Compound & Functional & Remark & Work of separation [J/m²] \\
\hline
bilayer LaS$_2$Br$_2$ & ML-r²SCAN+rVV10 & this method failed a lab check & 0.212 \\
bilayer AgSe & ML-r²SCAN+rVV10 & this method failed a lab check & 0.383 \\
bilayer AgCSO$_3$F$_3$ & ML-r²SCAN+rVV10 & this method failed a lab check & 0.147 \\
bilayer SbRuTe$_4$ & ML-r²SCAN+rVV10 & this method failed a lab check & 0.482 \\
bilayer ZrSeS & ML-r²SCAN+rVV10 & this method failed a lab check & 0.278 \\
bilayer PbF$_4$ & ML-r²SCAN+rVV10 & this method failed a lab check & 0.437 \\
bilayer V$_2$Te$_2$O$_7$F$_2$ & ML-r²SCAN+rVV10 & this method failed a lab check & 0.795 \\
bilayer TaNiTe$_3$ & ML-r²SCAN+rVV10 & this method failed a lab check & 0.351 \\
bilayer PdSeO & ML-r²SCAN+rVV10 & this method failed a lab check & 0.444 \\
bilayer Al2Pd2O5(OH)4 (group 1) & ML-r²SCAN+rVV10 & this method failed a lab check & 0.738 \\
bilayer TaPbTe & ML-r²SCAN+rVV10 & this method failed a lab check & 0.412 \\
bilayer CrAgP$_2$Se$_6$ & ML-r²SCAN+rVV10 & this method failed a lab check & 0.262 \\